Machine-learning estimates, not calculations

At the ML-estimated HSE06 level, a nearest-neighbor pair of an extra, interstitial Cu atom and Zn at a Si site in α-quartz SiO2 (remark: shallow levels aren't counted) shows a 0/-1 ionization level above the VBM of 2.52 eV.
According to ML-HSE06, a complex of strontium on the zirconium site and tungsten replacing a zirconium atom in m-ZrO2 (remark: shallow levels aren't counted) has a transition level above valence band (+2/0) of 0.88 eV.
According to ML-predicted DFT-HSE06, the Al vacancy next to vanadium at an interstitial site in theta-Al$_2$O$_3$ (remark: shallow levels aren't counted) has a transition level above valence band (0/-1) of 2.6 eV.
According to estimated HSE06, Ag on Al's site next to O on N's site in wurtzite AlN (P63mc) (remark: shallow levels aren't counted) has a +1/0 level, VBM-referenced of 0.53 eV.
According to estimated HSE06, the Si_O-Y_Hf complex in monoclinic HfO2 (P21/c) (remark: shallow levels aren't counted) has a -1/-2 level relative to the VBM of 3.66 eV.
According to ML-HSE06, the Be interstitial and a single Re atom replacing Ga side by side in monoclinic Ga2O3 (remark: shallow levels aren't counted) has a transition level above valence band (+3/+2) of 2.63 eV.
According to ML-estimated HSE06, a nearest-neighbor pair of an O_C substitution and chlorine substituting for carbon in 4H-SiC (remark: shallow levels aren't counted) has a (+5/+3) level measured from the valence band maximum of 0.49 eV.
At the ML-estimated HSE06 level, Zn at a site normally held by Ti and one Br atom in place of a host O atom on neighbouring sites in anatase TiO2 (I41/amd) (remark: shallow levels aren't counted) shows a +4/+3 level relative to the VBM of 0.61 eV.